Approximate values from a learned model for known or invented materials:

We ran ML-DFT (r2SCAN) on TiNbCAs (P6̄m2) and found that its bulk modulus K is 201 GPa.
When the interface between Ir(001) and N-terminated Ta₂N(112̄1) is calculated with ML-r²SCAN+rVV10 (remark: this method failed a lab check), the work of separation (WoS) is 3.97 J/m2.
When Nb₄C₃ (C2/c) is calculated with ML-r²SCAN+rVV10, the E_form is -0.69 eV per atom.
When amorphous As33Sb42S25 is calculated with ML-r²SCAN+rVV10 (remark: a learned potential made the glass), the ρ is 4.99 g/cc.